## film of Zr2Si(001) [I4/mcm] on TiC(100) [Fm-3m]
ML-r2SCAN+rVV10 results
remark: this method failed a lab check
work of separation: 3.60 J/m²

## film of FePt(100) [P4/mmm] on YOF(01-12) [R-3m]
ML-r2SCAN+rVV10 results
remark: this method failed a lab check
work of separation: 1.07 J/m²

## film of LiGa(111) [Fd-3m] on Pt(111) [Fm-3m]
ML-r2SCAN+rVV10 results
remark: this method failed a lab check
work of separation: 3.01 J/m²

## film of CuAlS2(110) [I-42d] on YZn(110) [Pm-3m]
ML-r2SCAN+rVV10 results
remark: this method failed a lab check
work of separation: 1.96 J/m²

## film of CoSi2(111) [Fm-3m] on BaGeO3(001) [P212121]
ML-r2SCAN+rVV10 results
remark: this method failed a lab check
work of separation: 0.93 J/m²

## C2/c YNbO4(22-1) on P63mc ZnO(11-20)
ML-r2SCAN+rVV10 results
remark: this method failed a lab check
work of separation: 1.71 J/m²

## P-3m1 Ba3MgNb2O9(11-20) on P4/mmm Sr2Nb5O9(001)
ML-r2SCAN+rVV10 results
remark: this method failed a lab check
work of separation: 1.41 J/m²

## film of Hf(10-11) [P63/mmc] on Ba2Pb3O8(0001) [R-3m]
ML-r2SCAN+rVV10 results
remark: this method failed a lab check
work of separation: 5.60 J/m²